crystal & space group & system & method & remark & result \\
\hline
Eu2CaSrI8 & P1 & - & ML-r²SCAN+rVV10 & - & formation energy -1.89 eV/atom \\
Ti2N (110) covered by Ru (0001) & - & - & ML-r²SCAN+rVV10 & this method failed a lab check & work of separation 4.14 J/m² \\
HfTi2C3 & C2221 & (201) surface & ML-r²SCAN & - & adsorption energy of H2O by r2SCAN -0.66 eV \\
La5PTi5 & C2/m & - & ML-r²SCAN+rVV10 & - & plasma frequency 1.86 eV \\
a-La0.8Ta0.2O1.7/InGaAs2 & - & - & ML-r²SCAN with hybrid band edges & a learned potential made the glass; this method failed a lab check & electron barrier 2.87 eV \\
P8S9 & R-3m & - & ML-HSE & - & estimated band gap 2.85 eV \\
Te3As8Se6S3 & Fdd2 & - & ML-r²SCAN & - & electronic permittivity by r2SCAN 18.1 \\
La6SiN4 & Cmcm & (110) face & ML-GGA-PBEsol & - & surface energy 0.87 J/m2 \\
CaLi2(OH)6·2H2O & P21/c & - & ML-r²SCAN & - & hole mass 16.7 m_e \\
In0.1875Ga0.8125P0.1875Sb0.8125/InxAl1−xAs (x = 0.0625) heterojunction, coherently strained to (001)-oriented Al0.125Ga0.875Sb & - & - & ML-HSE06+SOC & this method failed a lab check & hole barrier from the first layer into the second 0.69 eV \\
Ni7FeSr24Sb24 & C2/m & - & ML-r²SCAN+rVV10 & - & plasma frequency 1.23 eV \\
ZnB2GeN4 & I-42m & - & ML-r²SCAN+rVV10 & - & mean lattice thermal conductivity with one isotope of each element at 300 K by the Boltzmann equation in r2SCAN 66 W/(m K) \\
Li2In4LaAlSb4Te4 & P-42m & (001) surface & ML-r²SCAN+rVV10 & - & ionization potential 4.22 eV \\
SnNiSO6 & P-31c & calculated at 300 K & ML-r²SCAN+U & - & isotopically pure lattice thermal conductivity 13.4 W/(m K) \\
Al solute in Pt at 600 K & - & - & ML-r²SCAN & - & free energy of segregation to grain boundaries -0.01 eV \\
PtP2 (100) covered by cubic TaN (100) & - & - & ML-r²SCAN+rVV10 with HSE06 band edges & this method failed a lab check & electron barrier 1.22 eV \\